SrZrTeO6 (P312, no. 149) | ML-r2SCAN | valence-band separation E_v1 − E_v2 0.012 eV
Sc6ZnGa4Au (I4mm, no. 107) | ML-r2SCAN | imaginary dielectric function ε_2(633 nm) 22.7
CaNa2SiS4 (I-42m, no. 121) | ML-r²SCAN+rVV10 and r²SCAN | maximum IR mode intensity 935 km/mol
V3Co4CuRhS10 (R-3m, no. 166) | ML-r2SCAN | interband contribution to ε_2 at 2 eV 15.5
RbAgBiBr6 (C2) | ML-r²SCAN+rVV10 shifted to the HSE06 gap | direct optical absorption onset E_onset at 1 μm⁻¹ 1.28 eV
Zr6RhMg2 (P-62m, no. 189) | ML-r2SCAN | spectral width of the indefinite-permittivity range 0.000 eV
CsK3Rb2Co2F12 (Cc, no. 9) | ML-r²SCAN+U | stiffness matrix element C11 52 GPa
BaFeTaO5 (C222, no. 21) | ML-r²SCAN shifted to the HSE06 gap | Abbe no. 23.3
Al10H12O4S (P2_1, no. 4) | ML-r²SCAN+rVV10 | shear sound velocity 2.89 km s⁻¹
Ni3V(BrO4)4 (P-3m1, no. 164) | ML-r²SCAN+U | largest principal value of ω_p 0.64 eV
HfNb2O5 (Cmcm, no. 63) | ML-r²SCAN+U shifted to the HSE06 gap | refractive index at a wavelength of 589 nm 2.67
Cu3CrS4 (Cm) | ML-revTPSS | largest atomic magnetic moment 1.50 μB